Surrogate-model predictions

At the estimated r2SCAN+rVV10 level, cubic ScPt3(111) deposited on tetragonal PdHg(110) shows a work of separation of 2.7 J/m².
According to estimated r2SCAN+rVV10, Pm-3n V3Sn(100) on Im-3m W(100) has a work of separation of 5.7 J/m².